None of the values below was calculated or measured; each is a machine-learned estimate of what the named method would yield. Some random noise has been added.

The relaxed work of separation for a layer of Pb(001) on a substrate of Ti2N(111) (anti-rutile type) with Si at a dose of 1.0e15 cm^-2 sandwiched between them (remark: this method has passed no lab check, and failed one on pairs that react), according to ML-r²SCAN+rVV10, is 0.88 J m-2.
In the ML-r²SCAN+rVV10 description of the Pd(001)/YTaO4(010) (M′-fergusonite type) interface after the addition of an amount of N equivalent to 0.43 ML (remark: this method failed a lab check: a work of adhesion's change between two substrates), the separation energy per unit area (after relaxation, impurity kept on the side that minimizes the energy) is 0.7 J m-2.
For the Au(111)/ReO3(110) (rhenium trioxide type) stack with S impurities at 5.1e14 cm⁻² between the layers (remark: this method has passed no lab check, and failed one on pairs that react), the ML-r²SCAN+rVV10 work of separation after relaxation is about 0.5 J m-2.
Density functional theory with ML-r²SCAN+rVV10 puts the work of separation for the Ag(111)/InTaO4(010) (wolframite type) boundary decorated with a sheet density of 4.7e14 O atoms per cm² (remark: this method failed a lab check: a work of adhesion's change between two substrates) at 1.29 J m-2.
For the film-substrate work of separation (including relaxation, with the impurity remaining on the surface where it is more stable) of the Pd(001)/BaO-terminated BaTiO3(001) (cubic perovskite type) boundary decorated with Ti at an areal density of 6.3 nm^-2 (remark: this method failed a lab check: a work of adhesion's change between two substrates), ML-r²SCAN+rVV10 yields 1.57 J m-2.
ML-r²SCAN+rVV10 puts the interfacial work of separation (both surfaces relaxed, impurity retained by the one that binds it more strongly) for a film of Ag(001) on ZrN(001) (rock salt type) with a sheet density of 8.6e14 C atoms per cm² at the interface (remark: this method has passed no lab check, and failed one on pairs that react) at about 1.74 J m-2.
For the Ag(111)/Ta-terminated TaB2(0001) (aluminium diboride type) interface with 1/3 ML of N (remark: this method has passed no lab check, and failed one on pairs that react), ML-r²SCAN+rVV10 gives the separation energy per unit area (after relaxation, impurity kept on the side that minimizes the energy) as 2.7 J m-2.
Within ML-r²SCAN+rVV10, the interfacial work of separation (both surfaces relaxed, impurity retained by the one that binds it more strongly) for the Ga(010)/WSi2(101) (molybdenum disilicide type) stack with 6.2 atoms of O per square nanometre between the layers (remark: this method has passed no lab check, and failed one on pairs that react) comes to 1.4 J m-2.
ML-r²SCAN+rVV10 puts the interfacial work of separation for the V(110)/LiTaO3(10-10) (lithium niobate type) interface with an amount of Ti equivalent to 3/4 ML (remark: this method failed a lab check: a work of adhesion's change between two substrates) at 2.6 J m-2.
Going by ML-r2SCAN meta-GGA, the work of adhesion (energy per area to part the interface into relaxed surfaces, leaving the impurity where the energy is lower) for the Au(001)/Sc2O3(110) (bixbyite type) junction incorporating a sheet density of 6.6e14 Cl atoms per cm² (remark: not checked against measurements) should be 0.5 J m-2.
Modelling the In(101)/LiF(001) (rock salt type) interface with F at a dose of 3.6e14 cm^-2 (remark: this method failed a lab check: a work of adhesion's change between two substrates) with ML-r²SCAN+rVV10, one finds that the work of separation after relaxation is about 0.40 J m-2.
Evaluating the work of separation (relaxed separated slabs minus the joined interface, per unit area, with the impurity on its preferred side) for Mo(110) bonded to N-terminated Ta2N(11-21) (ε-Fe2N type) with S impurities at 2.0e14 cm⁻² in between (remark: not checked against measurements) with ML-r2SCAN meta-GGA gives 2.26 J m-2.
Modelling In(101) deposited over 1.3e15 atoms/cm² of H on VC(110) (rock salt type) (remark: this method has passed no lab check, and failed one on pairs that react) with ML-r²SCAN+rVV10, one finds that the relaxed film-substrate work of separation is 0.74 J m-2.
Checked the ML-r2SCAN meta-GGA relaxed interfacial work of separation for NaCl(110) (rock salt type) coated with Fe(110), with 1.1e15 atoms/cm² of O at the boundary (remark: not checked against measurements) and got 0.1 J m-2.
